Estimates, from a fitted model

Columns: ML-estimated indentation hardness [gigapascals]; ML-estimated bulk modulus [gigapascals]; ML-estimated room-temperature thermal conductivity [W/(cm K)]; ML-estimated melting point [K]; ML-estimated volume per atom [Å³ per atom]
cubic Li0.98Na0.02F [Fm-3m] = 1.01 67 0.098 1070 8.4
Co2B7 = 21.8 247 0.259 1756 7.3
ScPtS = 4.44 130 0.089 1681 17.3
Sc3Cd2Ag3O8 = 5.0 128 0.0400 1635 13.9
TiW2 = 8.8 245 0.54 2825 16.5
Rb3Tm2As3 = 1.88 28.2 0.0144 1413 33
hexagonal TaAl0.16B1.84 [P6/mmm] = 26.6 306 0.55 3109 9.3
EuAl2Ru2 = 5.3 103 0.179 1665 18.2
TbP12 = 5.3 41.0 0.0355 1010 19.8
Hf2.2Ni2Sn0.8 = 11.6 159 0.121 1791 16.8
CeCo3B = 8.4 166 0.063 1505 12.4
W0.9Ru0.1O0.94 = 13.5 268 0.055 1970 11.9
ScAu4C3 = 3.84 108 0.146 1201 15.3
Al(CoB)2 [Cmmm] = 10.0 197 0.219 1573 9.0
Mn8Ni5 = 3.73 102 0.268 1421 12.8
Hf2TiFe = 5.7 122 0.129 1578 18.0
La3Fe0.96Mg0.04GaS7 = 3.59 62 0.0136 1649 23
Pb0.92Fe0.07Nb1.93Ti0.08Ru0.01O6 = 4.62 116 0.0146 1491 13.4
Er2Zr2O7 = 12.8 171 0.0189 2521 13.0
trigonal HgPt2S3 [P-3m1] = 2.11 70 0.0320 1212 19.1
NaFeS = 2.26 43.5 0.0342 1212 17.8
MgMn2 = 5.1 84 0.108 1362 15.2
Ti0.8W0.2C = 33.5 271 0.289 3234 10.3
Cr2Ga = 4.47 156 0.094 1546 12.8
Tl4Sn5Cl24 = 0.57 12.8 0.0059 488 30
Al2.15B2Ru4Rh = 11.7 250 0.260 1915 11.9
Cd3Sn4S12 = 1.92 54 0.0138 1093 23
NaN = 1.48 31.9 0.089 727 14.6
Co0.03Fe0.97Ge = 6.7 141 0.0366 1229 13.3
TmMn3Y2 = 2.97 63 0.0223 1374 22
Yb2Zr2O7 = 13.9 182 0.0251 2542 12.6
Rb6Pb4Cu12Se13 = 1.35 32.3 0.00487 1045 25